crystal & symmetry & case & method & remark & valence band maximum below the vacuum level [eV] \\
\hline
Ca4Sb2O & I4/mmm & (103)-oriented surface, from the bulk band edges & ML-hybrid DFT (HSE06) & - & 2.55 \\
ZnGeAs2 & I-42d & (110)-oriented surface, from the bulk band edges & ML-DFT (r2SCAN) & - & 5.02 \\
BiVO4 & P21/c & (102) surface, from the bulk band edges & ML-DFT (r2SCAN) & - & 7.57 \\
CsBiSiS4 & P21/c & (10-2) surface, from the bulk band edges & ML-hybrid DFT (HSE06) & - & 5.71 \\
Mg2P2Se6 & P2_1/c & (111)-oriented surface, from the bulk band edges & ML-DFT (r2SCAN) & - & 6.14 \\
RbLiMoO4 & Cc & (13-1)-oriented surface, from the bulk band edges & ML-r2SCAN+rVV10 & - & 7.39 \\
ThSi2O6 & C2/c & (111)-oriented surface, from the bulk band edges & ML-DFT (r2SCAN) & - & 7.66 \\
CsVF3 & R-3m & (0001) surface, from the bulk band edges & ML-hybrid DFT (HSE06) & - & 3.36 \\
CaTiO3 & P4mm & (113) surface, from the bulk band edges & ML-hybrid DFT (HSE06) & - & 7.13 \\
Na3Np2TiS6 & C2221 & (110) surface, from the bulk band edges & ML-r2SCAN+rVV10 & - & 3.62 \\
PF3 & I-4m2 & (101)-oriented surface, from the bulk band edges & ML-hybrid DFT (HSE06) & - & 8.70 \\
Sr2MnMoO6 & Fm-3m & (100)-oriented surface, from the bulk band edges & ML-r2SCAN+U & - & 3.34 \\
ZnNiO3 & R-3 & (01-12)-oriented surface, from the bulk band edges & ML-hybrid DFT (HSE06) & - & 7.54 \\
SrNiF6 & R-3m & (10-14)-oriented surface, from the bulk band edges & ML-r2SCAN+U & - & 9.66 \\
MgCd2Se3 & Imm2 & (141) surface, from the bulk band edges & ML-hybrid DFT (HSE06) & - & 6.50 \\
RbH2PO2 & Pnma & (100)-oriented surface, from the bulk band edges & ML-hybrid DFT (HSE06) & - & 6.71 \\
LiNdW2O8 & C2/m & (010) surface, from the bulk band edges & ML-DFT (r2SCAN) & 4f levels left out & 7.24 \\
LaReO4 & C2/c & (010)-oriented surface, from the bulk band edges & ML-hybrid DFT (HSE06) & - & 5.38 \\
LiMg6InS8 & Fm-3m & (110)-oriented surface, from the bulk band edges & ML-DFT (r2SCAN) & - & 5.99 \\
La2O3 & Ia-3 & (111)-oriented surface, from the bulk band edges & ML-DFT (r2SCAN) & - & 5.23 \\
Ni2P2O7 & P2_1/c & (10-2)-oriented surface, from the bulk band edges & ML-hybrid DFT (HSE06) & - & 9.07 \\
CaFeScO4 & Cmcm & (110) surface, from the bulk band edges & ML-r2SCAN+U & - & 4.36 \\
CsZnGe7P17 & P4_32_12 & (103)-oriented surface, from the bulk band edges & ML-hybrid DFT (HSE06) & - & 5.38 \\
BaCaVO(AsO4)2 & Pnma & (011) surface, from the bulk band edges & ML-r2SCAN+U & - & 5.66 \\
KSr2AcSe4 & P2/m & (101)-oriented surface, from the bulk band edges & ML-DFT (r2SCAN) & - & 4.74 \\
Sr2FeZn2Se5 & I-4m2 & (1110) surface, from the bulk band edges & ML-r2SCAN+rVV10 & - & 4.61 \\
SrCrC2O7 & P2_1/c & (100)-oriented surface, from the bulk band edges & ML-r2SCAN+U & - & 5.35 \\
Ca2CrVO6 & P2_1/c & (010)-oriented surface, from the bulk band edges & ML-hybrid DFT (HSE06) & - & 6.60 \\
AlAsO4 & C2221 & (110) surface, from the bulk band edges & ML-hybrid DFT (HSE06) & - & 10.15 \\
Sr9Ca3Tl8O24 & R-3 & (10-11) surface, from the bulk band edges & ML-r2SCAN+U & - & 4.85 \\
Na2MgSi & P6_3/mmc & (0001)-oriented surface, from the bulk band edges & ML-DFT (r2SCAN) & - & 2.06 \\
Sr3B2N4 & Pm-3m & (100)-oriented surface, from the bulk band edges & ML-hybrid DFT (HSE06) & - & 2.74 \\